The numbers that follow are not calculations or measurements: all are machine-learned estimates of what the specified method would give. Some random noise has been added.

Turning to an overlayer of Au(001) on rock salt-structured TiN(001) with chlorine at 10.0 atoms per nm² at the buried interface (remark: not checked against measurements), the surrogate r2SCAN separation energy per unit area (after relaxation, impurity kept on the side that minimizes the energy) amounts to 0.1 J/m^2.
As for a La-for-Zn substitution adjacent to the F interstitial in zincblende zinc monosulfide (F-43m, #216), the binding energy (positive if they attract) (between neutral defects) with surrogate HSE06 comes out at 3.9 eV.
For Pd(111) bonded to SiO₂(101) (α-cristobalite type) with nitrogen at a coverage of 0.42 ML in between (remark: this method failed a lab check: a work of adhesion's change between two substrates), we find the surrogate r2SCAN+rVV10 relaxed interfacial work of separation to be 0.47 J/m^2.
We consider the Co(0001)/HfO₂(001) (tetragonal zirconia type) interface with 9.4 atoms/nm² of nitrogen (remark: this method failed a lab check: a work of adhesion's change between two substrates), for which the surrogate r2SCAN+rVV10 impurity-modified work of separation is 0.6 J/m^2.
The surrogate HSE06 number for the binding energy of the complex (neutral defects, positive = bound) of niobium on a lattice site next to vanadium on a lattice site in elemental silicon is 2.16 eV.
Within surrogate r2SCAN, the interface segregation energy (lowest-energy interface site minus semiconductor bulk site) for sulfur at a site normally held by Ge placed at the C₄₉-TiSi₂-on-Ge(001) interface (remark: an idealized interface) comes to -3.4 eV.
Entry for the chromium interstitial at the CoSi₂/Si(111) interface (remark: an idealized interface): surrogate r2SCAN dopant segregation energy = -2.8 eV.
In the surrogate HSE06 description of diamond-cubic Ge (Fd-3m) containing one boron atom in an interstitial position attached to a dopant-vacancy complex of composition Si3V, the capture energy (drop in energy on adding one neutral interstitial to the neutral cluster) is 6.0 eV.
Evaluating the relaxed work of separation (cost per unit area of detaching the film, with the impurity on the more favourable face) for a film of Sr(111) on CuAl2-structured W₂B(101) with chlorine at a coverage of 1.75 ML at the interface (remark: not checked against measurements) with surrogate r2SCAN gives about 0.9 J/m^2.
We consider Zn(0001) on Ti-ended 211 MAX-structured Ti₂AlC(0001) with 1.8e14 atoms/cm² of nitrogen where the two meet (remark: this method has passed no lab check, and failed one on pairs that react), for which the surrogate r2SCAN+rVV10 relaxed work of separation is 3.0 J/m^2.
Note on boron on a host lattice site in the interfacial region of PdSi/Si(110) (remark: an idealized interface): segregation energy (dopant energy at the best interface site minus that inside the semiconductor) with surrogate r2SCAN is -1.09 eV.
